Estimates for ideal, clean interfaces

We ran ML-r2SCAN+rVV10 on the cubic YH2(111)/trigonal IrGe4(10-11) interface and found that its ideal work of separation is 1.93 J/m².
When TaN(11−20) (ε-TaN type) with a RuAl(110) overlayer is calculated with ML-r2SCAN+rVV10 (remark: this method has passed no lab check, and failed one on pairs that react), the ideal work of separation is 3.15 J/m².
We ran ML-r2SCAN+rVV10 on the β-W(110)/cubic Cs2PtCl6(110) interface (remark: this method failed a lab check: work of separation) and found that its ideal work of separation is 1.61 J/m².
We ran ML-r2SCAN+rVV10 on the cubic SrF2(110)/rhombohedral NaInSe2(10-14) interface and found that its ideal work of separation is 0.57 J/m².
When TiSi2(010) (C49 type) with an Au(001) overlayer is calculated with ML-r2SCAN+rVV10 (remark: this method has passed no lab check, and failed one on pairs that react), the ideal work of separation is 2.84 J/m².
When Mo-terminated cubic perovskite-structured SrMoO3(001) with a Pb(001) overlayer is calculated with ML-r2SCAN+rVV10 (remark: this method has passed no lab check, and failed one on pairs that react), the ideal work of separation is 0.93 J/m².
We ran ML-r2SCAN+rVV10 on the rhombohedral KLaTe2(0001)/cubic HfO2(111) interface and found that its ideal work of separation is 0.25 J/m².
When Im-3m Ta(110) on P-3m1 Mg3Sb2(10-11) is calculated with ML-r2SCAN+rVV10 (remark: this method failed a lab check: work of separation), the ideal work of separation is 2.12 J/m².
We ran ML-r2SCAN+rVV10 on the tetragonal ZrAl3(101)/hexagonal WB2(0001) interface and found that its ideal work of separation is 4.21 J/m².
When I4/m Nb5Se4(100) on P42/nmc ZrO2(101) is calculated with ML-r2SCAN+rVV10 (remark: this method failed a lab check: work of separation), the ideal work of separation is 0.57 J/m².
We ran ML-r2SCAN+rVV10 on the cubic Ni3Ge(100)/CsCl-type SmRh(110) interface and found that its ideal work of separation is 3.65 J/m².
When P42/mnm IrO2(100) on P4/mmm Sr2Nb5O9(001) is calculated with ML-r2SCAN+rVV10, the ideal work of separation is 2.44 J/m².